Estimated by a model fitted to DFT

{"formula": "MoS2(0001) [R3m] grown on InSe(0001) [P-6m2]", "xc": "ML-predicted r2SCAN+rVV10", "work of separation (WoS) [J/m²]": 0.27}
{"formula": "TaO2(100) [P42/mnm] grown on Mg2Sn(111) [Fm-3m]", "xc": "ML-predicted r2SCAN+rVV10", "remark": "this method failed a lab check: work of separation", "work of separation (WoS) [J/m²]": 1.01}
{"formula": "Pm-3n Mo3Ga(100) on R-3m NaHF2(01-12)", "xc": "ML-predicted r2SCAN+rVV10", "remark": "this method failed a lab check: work of separation", "work of separation (WoS) [J/m²]": 0.89}
{"formula": "MgO2H2(0001) [P-3m1] grown on WSe2(0001) [P63/mmc]", "xc": "ML-predicted r2SCAN+rVV10", "work of separation (WoS) [J/m²]": 0.24}
{"formula": "CoAsS(010) [Pca21] grown on SrTiN2(001) [P4/nmm]", "xc": "ML-predicted r2SCAN+rVV10", "work of separation (WoS) [J/m²]": 0.87}
{"formula": "HoTl(110) [Pm-3m] grown on Rb2PtC2(10-10) [P-3m1]", "xc": "ML-predicted r2SCAN+rVV10", "remark": "this method failed a lab check: work of separation", "work of separation (WoS) [J/m²]": 0.45}
{"formula": "R-3 MgPSe3(0001) on Pbcn AlTaO4(001)", "xc": "ML-predicted r2SCAN+rVV10", "work of separation (WoS) [J/m²]": 0.26}
{"formula": "PdAs2(110) [Pa-3] grown on Ni3Si(110) [Pm-3m]", "xc": "ML-predicted r2SCAN+rVV10", "work of separation (WoS) [J/m²]": 3.27}
{"formula": "V3Si(100) [Pm-3n] grown on ScVO4(110) [I41/amd]", "xc": "ML-predicted r2SCAN+rVV10", "remark": "this method failed a lab check: work of separation", "work of separation (WoS) [J/m²]": 2.33}
{"formula": "P63/mmc Ho(0001) on Pnma IrSi(101)", "xc": "ML-predicted r2SCAN+rVV10", "work of separation (WoS) [J/m²]": 3.71}
{"formula": "TaB(111) (CrB structure) with an Ir(001) overlayer", "xc": "ML-predicted r2SCAN+rVV10", "remark": "this method has passed no lab check, and failed one on pairs that react", "interfacial cleavage energy [J/m²]": 6.19}
{"formula": "TiRu(111) [Pm-3m] grown on ZrSe3(001) [P21/m]", "xc": "ML-predicted r2SCAN+rVV10", "remark": "this method failed a lab check: work of separation", "work of separation (WoS) [J/m²]": 2.33}
{"formula": "Fd-3m YRh2(111) on Fm-3m Mg2Si(110)", "xc": "ML-predicted r2SCAN+rVV10", "remark": "this method failed a lab check: work of separation", "work of separation (WoS) [J/m²]": 2.43}
{"formula": "Ag2F(10-10) [P-3m1] grown on Ba2ZnN2(001) [I4/mmm]", "xc": "ML-predicted r2SCAN+rVV10", "remark": "this method failed a lab check: work of separation", "work of separation (WoS) [J/m²]": 1.58}
{"formula": "Th2N2Te(101) [I4/mmm] grown on FeSi(110) [P213]", "xc": "ML-predicted r2SCAN+rVV10", "work of separation (WoS) [J/m²]": 1.51}
{"formula": "CuS2(110) [Pa-3] grown on Ti2GaN(0001) [P63/mmc]", "xc": "ML-predicted r2SCAN+rVV10", "work of separation (WoS) [J/m²]": 4.9}
{"formula": "AuSn(0001) [P63/mmc] grown on LaPd3(111) [Pm-3m]", "xc": "ML-predicted r2SCAN+rVV10", "work of separation (WoS) [J/m²]": 2.28}
{"formula": "WP2(111) [Cmc21] grown on Rh(100) [Fm-3m]", "xc": "ML-predicted r2SCAN+rVV10", "work of separation (WoS) [J/m²]": 4.09}
{"formula": "Re(10-10) [P63/mmc] grown on TaN(100) [Fm-3m]", "xc": "ML-predicted r2SCAN+rVV10", "work of separation (WoS) [J/m²]": 3.78}
{"formula": "LaTe(100) [Fm-3m] grown on Nb5N6(10-10) [P63/mcm]", "xc": "ML-predicted r2SCAN+rVV10", "work of separation (WoS) [J/m²]": 2.27}
{"formula": "ZnGa2O4(001) (spinel structure) with an In(101) overlayer", "xc": "ML-predicted r2SCAN+rVV10", "remark": "this method failed a lab check: a work of adhesion's change between two substrates", "interfacial cleavage energy [J/m²]": 0.93}
{"formula": "KTbS2(0001) [R-3m] grown on ZrO2(111) [Fm-3m]", "xc": "ML-predicted r2SCAN+rVV10", "work of separation (WoS) [J/m²]": 0.23}
{"formula": "ZrO2(001) [P42/nmc] grown on MgSiN2(010) [Pna21]", "xc": "ML-predicted r2SCAN+rVV10", "work of separation (WoS) [J/m²]": 3.11}
{"formula": "Fd-3m YRh2(100) on P63/mmc Zr(0001)", "xc": "ML-predicted r2SCAN+rVV10", "work of separation (WoS) [J/m²]": 4.09}